# Predictions of a model fitted to DFT for materials that may not exist

Calculations on KTa0.25Nb0.75O3/Ba0.5Sr0.5TiO3 on BiInO3(001) with an ML model of a dielectric-dependent hybrid + SOC (remark: this method failed a lab check) yield an E$_c$(Ba$_{0.5}$Sr$_{0.5}$TiO$_3$) - E$_c$(KTa$_{0.25}$Nb$_{0.75}$O$_3$) of 0.32 eV.
Calculations on a (010) slab of Au$_3$Ga(NO$_2$)$_4$(NO$_3$)$_{16}$ (P$\bar{1}$) with ML-r2SCAN+rVV10 yield a surface energy σ of 0.22 J/m^2.
With ML-DFT-PBEsol, we obtain for Y$_{63}$Ge (Fmm2) a shear modulus G of 24.5 GPa.
Calculations on CoSbAsO$_6$ (P$\bar{3}$1c) with ML-r2SCAN+U yield a m$_h$ of 7.4 m_0.
Calculations on Y2Zn5Fe3Rh6Au (I4mm) with ML-DFT-PBEsol yield a room-temperature resistivity of 26.8 micro-ohm cm.
With ML-r2SCAN with HSE06 band edges, we obtain for a NiAs$_2$/ZnO(000$\bar{1}$) Schottky contact (remark: this method failed a lab check) an n-type Schottky barrier height of 0.66 eV.
With ML-r2SCAN+rVV10, we obtain for amorphous Hf$_{0.56}$Mg$_{0.44}$O$_{1.56}$ (remark: a learned potential made the glass) a volumetric mass density of 7.38 g/cm³.
Calculations on the (101) surface of Ca2In6Ag7 (Pca21) with ML-DFT-r2SCAN yield a work function of 3.92 eV.